Estimates for ideal, clean interfaces

* LaMg (110)/LaCuOS (102): estimated r2SCAN+rVV10 (remark: this method failed a lab check: work of separation) ideal work of separation 1.4 J/m^2
* NbAu2 (10-10)/HoMg (100): estimated r2SCAN+rVV10 ideal work of separation 3.7 J/m^2
* YZn (110)/RbNdS2 (10-14): estimated r2SCAN+rVV10 (remark: this method failed a lab check: work of separation) ideal work of separation 0.9 J/m^2
* F-43m BN(110) on Cc Cu2SiSe3(010): estimated r2SCAN+rVV10 ideal work of separation 0.3 J/m^2
* B6P (01-12)/TlF (001): estimated r2SCAN+rVV10 ideal work of separation 2 J/m^2
* ScAs (100)/FeNi3 (100): estimated r2SCAN+rVV10 ideal work of separation 2.8 J/m^2
* Mn2Au (110)/YGe (010): estimated r2SCAN+rVV10 ideal work of separation 2.3 J/m^2
* TiB (101)/K (110): estimated r2SCAN+rVV10 ideal work of separation 1.1 J/m^2
* Ce(111) on Ti-ended CaTiO3(010) (orthorhombic perovskite structure): estimated r2SCAN+rVV10 (remark: this method failed a lab check: a work of adhesion's change between two substrates) ideal work of separation 2.3 J/m^2
* β-MoTe2 (001)/TaGe2 (10-10): estimated r2SCAN+rVV10 ideal work of separation 1.1 J/m^2
* Imm2 Cu2GeTe3(010) on I4/mcm Ni2B(211): estimated r2SCAN+rVV10 ideal work of separation 1.8 J/m^2
* KSnAs (10-10)/Na3P (0001): estimated r2SCAN+rVV10 ideal work of separation 0.6 J/m^2
* I4/mmm Ba2PbO4(001) on P-4m2 AlInAs2(001) [zincblende (100)]: estimated r2SCAN+rVV10 ideal work of separation 1.1 J/m^2
* Nb3Al2C (100)/BaSnF6 (10-10): estimated r2SCAN+rVV10 (remark: this method failed a lab check: work of separation) ideal work of separation 1.9 J/m^2
* Li3Sb (111)/Ba2PCl (0001): estimated r2SCAN+rVV10 ideal work of separation 0.4 J/m^2
* P63/mmc ScTe(10-11) on P4/mmm TiAl(001): estimated r2SCAN+rVV10 ideal work of separation 2.9 J/m^2